an ML model of a dielectric-dependent hybrid + spin-orbit coupling predicts that β-AlGa<sub>0.75</sub>In<sub>0.25</sub>O<sub>3</sub>/β-AlGa<sub>0.5</sub>In<sub>0.5</sub>O<sub>3</sub> grown on β-Ga<sub>2</sub>O<sub>3</sub>(001) (remark: this method failed a lab check) has a valence band offset (β-AlIn<sub>0.25</sub>Ga<sub>0.75</sub>O<sub>3</sub> relative to β-AlIn<sub>0.5</sub>Ga<sub>0.5</sub>O<sub>3</sub>) of -0.19 eV.

ML-DFT (r2SCAN) predicts that sanmartinite (ZnWO<sub>4</sub>) (remark: without LO-TO splitting) has a highest Γ-point phonon frequency of 895 cm^-1.

ML-DFT (r2SCAN) gives IrSb5Al6 (Immm) a shear modulus of 32.7 GPa.

ML-r2SCAN with HSE06 band edges gives AlGaN<sub>2</sub>(10-10) contacted by HfPt<sub>3</sub> (remark: this method failed a lab check) a Schottky barrier Φ<sub>n</sub> of 1.99 eV.

ML-r2SCAN+rVV10 with HSE06 band edges predicts that P21/m MoTe2(001) on P-4m2 InGaP2(100) [zincblende (110)] (remark: this method failed a lab check) has a Schottky barrier Φ<sub>n</sub> of 1.13 eV.

ML-DFT (r2SCAN) gives a (2 2 -3)-oriented InAlTe<sub>3</sub> surface (Cc) (from the bulk band edges) a valence band maximum below the vacuum level of 5.35 eV.

ML-r2SCAN+rVV10 gives a-C<sub>66</sub>H<sub>34</sub> (2.213 g/cm3) (remark: a learned potential made the glass) a Young's modulus of 254 GPa.

ML-hybrid DFT (HSE06) gives PbSO<sub>3</sub> (Pnma) a predicted band gap of 4.66 eV.

an ML model of a dielectric-dependent hybrid + spin-orbit coupling predicts that BaTi<sub>0.25</sub>Hf<sub>0.75</sub>O<sub>3</sub>/Pb<sub>0.5</sub>Ba<sub>0.5</sub>SnO<sub>3</sub> grown on Ba<sub>0.5</sub>Pb<sub>0.5</sub>Sn<sub>0.5</sub>Ti<sub>0.5</sub>O<sub>3</sub>(001) (remark: this method failed a lab check) has a valence band offset (BaHf<sub>0.75</sub>Ti<sub>0.25</sub>O<sub>3</sub> relative to Ba<sub>0.5</sub>Pb<sub>0.5</sub>SnO<sub>3</sub>) of -0.15 eV.

ML-DFT (r2SCAN) gives Nd<sub>2</sub>S<sub>3</sub> (Pnma) a high-frequency dielectric constant ε<sub>∞</sub> (r2SCAN) of 7.20.

ML-hybrid DFT (HSE06) gives SbPS4 (Imm2) an optical permittivity ε<sub>opt</sub> of 6.46.

ML-DFT (r2SCAN) predicts that VMoF<sub>8</sub> (C2/m) has a shear modulus of 18.8 GPa.

ML-r2SCAN+rVV10 with HSE06 band edges gives a film of TiC(100) (Fm-3m) on MgV<sub>2</sub>O<sub>6</sub>(001) (C2/m) (remark: this method failed a lab check) a Schottky barrier Φ<sub>n</sub> of 0.88 eV.

ML-r2SCAN+rVV10 predicts that the (001) surface of Sr2Sn2BSb2Pd (Pm) has a work function Φ of 4.37 eV.

ML-r2SCAN+rVV10 with HSE06 band edges gives CaMg<sub>2</sub>N<sub>2</sub>(0001) (P-3m1) deposited on CaS(100) (Fm-3m) a valence band offset (CaMg<sub>2</sub>N<sub>2</sub> relative to CaS) of 1.51 eV.

ML-r2SCAN+rVV10 with HSE06 band edges gives K(110)/rutile-type GeO<sub>2</sub>(101) a Schottky barrier Φ<sub>n</sub> of 0.20 eV.